Surrogate-model predictions

monoclinic Sb$_2$AsS$_2$(20$\bar{1}$) on a tetragonal BaTiO$_3$(110) substrate was studied in ML-predicted r²SCAN+rVV10, where its ideal work of separation equals 0.5 J/m2.
orthorhombic Zn$_2$SnO$_4$(001) [spinel (100)] on an orthorhombic Bi$_2$GeO$_5$(100) substrate was studied in ML-predicted r²SCAN+rVV10, where its ideal work of separation equals 1.5 J/m2.
Within ML-predicted r²SCAN+rVV10, rhombohedral NdAlO$_3$(10$\bar{1}$4) on a rock-salt LiI(100) substrate is found to have an ideal work of separation of 0.6 J/m2.
orthorhombic GeSe(100) on an orthorhombic YCuS$_2$(100) substrate was studied in ML-predicted r²SCAN+rVV10, where its ideal work of separation equals 0.3 J/m2.
Within ML-predicted r²SCAN+rVV10, Im-3m Fe(100) on Pm-3m NbRh3(100) is found to have an ideal work of separation of 4.7 J/m2.
P63/mmc Ta2AlC(0001) on P63/mmc Ti2AlN(0001) was studied in ML-predicted r²SCAN+rVV10, where its ideal work of separation equals 6.2 J/m2.
Within ML-predicted r²SCAN+rVV10, tetragonal FePt(001) on a CrB-type NiB(010) substrate is found to have an ideal work of separation of 4.2 J/m2.
Cmcm HfGe2(010) on Fm-3m PtSn2(111) was studied in ML-predicted r²SCAN+rVV10, where its ideal work of separation equals 1.8 J/m2.
Within ML-predicted r²SCAN+rVV10, orthorhombic W$_2$C(111) on a hexagonal TaB$_2$(10$\bar{1}$2) substrate is found to have an ideal work of separation of 4.6 J/m2.
Within ML-predicted r²SCAN+rVV10, Fm-3m LaTe(100) on Pnnm PtGe2(110) is found to have an ideal work of separation of 1.5 J/m2.
P6/mmm TiB2(10-11) on Pm-3m MgAu(111) was studied in ML-predicted r²SCAN+rVV10, where its ideal work of separation equals 2.2 J/m2.
Within ML-predicted r²SCAN+rVV10, rhombohedral BaSnF6(01-12) with a pyrochlore Bi2Ru2O7(110) overlayer (remark: this method failed a lab check: work of separation) is found to have an ideal work of separation of 1 J/m2.
Within ML-predicted r²SCAN+rVV10, tetragonal MnPd(001) on an orthorhombic SrZrO$_3$(101) substrate (remark: this method failed a lab check: work of separation) is found to have an ideal work of separation of 1.7 J/m2.
Within ML-predicted r²SCAN+rVV10, rhombohedral LaCuO$_3$(11$\bar{2}$0) on an antifluorite Ir$_2$P(110) substrate is found to have an ideal work of separation of 2.1 J/m2.
orthorhombic TiGe$_2$(010) on a cubic LuMg(100) substrate was studied in ML-predicted r²SCAN+rVV10, where its ideal work of separation equals 2.9 J/m2.
Within ML-predicted r²SCAN+rVV10, tetragonal Sn(100) on a rhombohedral Al$_4$C$_3$(0001) substrate (remark: this method failed a lab check: work of separation) is found to have an ideal work of separation of 0.7 J/m2.
Within ML-predicted r²SCAN+rVV10, MAX-phase Ti$_2$GaN(10$\bar{1}$0) on a tetragonal AgInS$_2$(101) substrate (remark: this method failed a lab check: work of separation) is found to have an ideal work of separation of 1.3 J/m2.
cubic CoSi(111) on a trigonal Ta$_2$C(01$\bar{1}$1) substrate was studied in ML-predicted r²SCAN+rVV10, where its ideal work of separation equals 4.3 J/m2.
hexagonal HfB$_2$(0001) on a trigonal MgI$_2$(0001) substrate was studied in ML-predicted r²SCAN+rVV10 (remark: this method failed a lab check: work of separation), where its ideal work of separation equals 0.5 J/m2.
Within ML-predicted r²SCAN+rVV10, 1T-PtTe$_2$(0001) on a PuBr3-type DyCl$_3$(001) substrate (remark: this method failed a lab check: work of separation) is found to have an ideal work of separation of 0.2 J/m2.
Within ML-predicted r²SCAN+rVV10, trigonal Nd$_2$O$_2$S(0001) on a 4H SiC(10$\bar{1}$0) substrate is found to have an ideal work of separation of 1.9 J/m2.
Within ML-predicted r²SCAN+rVV10, cubic KMnF$_3$(111) on a δ-UO$_3$(110) substrate is found to have an ideal work of separation of 1.3 J/m2.
hexagonal Hf$_2$S(0001) on a bcc Cs(111) substrate was studied in ML-predicted r²SCAN+rVV10, where its ideal work of separation equals 1.3 J/m2.
orthorhombic W$_2$C(111) on a M'-GdTaO$_4$(11$\bar{1}$) substrate was studied in ML-predicted r²SCAN+rVV10 (remark: this method failed a lab check: work of separation), where its ideal work of separation equals 2.3 J/m2.
Within ML-predicted r²SCAN+rVV10, trigonal BaSb$_2$O$_6$(10$\bar{1}$2) on an orthorhombic AlGaN$_2$(100) [wurtzite (11-20)] substrate is found to have an ideal work of separation of 2.1 J/m2.
Within ML-predicted r²SCAN+rVV10, cubic SrPd$_2$(111) on a cubic DyH$_2$(111) substrate is found to have an ideal work of separation of 1.5 J/m2.
Within ML-predicted r²SCAN+rVV10, fcc Cu(110) on a cubic CoGa(110) substrate is found to have an ideal work of separation of 3.1 J/m2.
Within ML-predicted r²SCAN+rVV10, Y(0001)/Al-terminated V$_2$AlC(0001) (remark: this method has passed no lab check, and failed one on pairs that react) is found to have an ideal work of separation of 2.8 J/m2.
rhombohedral NaTmS$_2$(0001) on a monoclinic ScTaO$_4$(110) substrate was studied in ML-predicted r²SCAN+rVV10, where its ideal work of separation equals 0.6 J/m2.
Within ML-predicted r²SCAN+rVV10, tetragonal Mo$_5$Si$_3$(110) on a tetragonal FePd(101) substrate is found to have an ideal work of separation of 3.8 J/m2.
Within ML-predicted r²SCAN+rVV10, antifluorite K$_2$Te(111) on a cubic CaS(100) substrate is found to have an ideal work of separation of 0.2 J/m2.
tetragonal Hf$_3$Te$_2$(001) on a zinc-blende ZnTe(100) substrate was studied in ML-predicted r²SCAN+rVV10 (remark: this method failed a lab check: work of separation), where its ideal work of separation equals 0.3 J/m2.